Machine-learning estimates, not calculations

Crystal & Symmetry & Case & Method & Remark & Result \\
\hline
α-quartz SiO2 & P3221 & Be on Si's site next to Sn on Si's site & ML-estimated HSE06 & shallow levels aren't counted & (0/+1) charge transition level below the CBM 7.58 eV \\
HZO & Pc, monoclinic & (Ti_{Zr} + Mg_{Zr}) complex, alloy with ordered site occupancy & ML-HSE06 & shallow levels aren't counted & (+1/+2) charge transition level above the VBM 0.42 eV \\
gallium nitride & - & (Oᵢ + V_{Ga}) complex & estimated HSE06 & - & binding energy of the complex for neutral pair from neutral constituents (> 0 is attractive) 2.42 eV \\
θ-alumina & - & molybdenum interstitial migration, q = +3 & ML-predicted HSE06 & - & migration barrier 1.73 eV \\
BN & F-43m & Au migration by the interstitial mechanism, zinc-blende, charge +1 & ML-predicted HSE06 & - & migration barrier 1.23 eV \\
Cu2O & Pn-3m & Si on Cu's site next to interstitial K & surrogate HSE06 & - & binding energy of the complex for Fermi energy at the conduction band edge (> 0 is attractive) 0.02 eV \\
4H-silicon carbide & - & (Feᵢ + S_{Si}) complex & ML-predicted HSE06 & - & binding energy of the complex for Fermi energy at the valence band edge (> 0 is attractive) -1.42 eV \\
indium phosphide & - & (Nᵢ + As_{In}) complex & surrogate HSE06 & - & binding energy of the complex for (As_{In}–Nᵢ)⁰ from As_{In}⁰ + Nᵢ⁰ (> 0 is attractive) 1.08 eV \\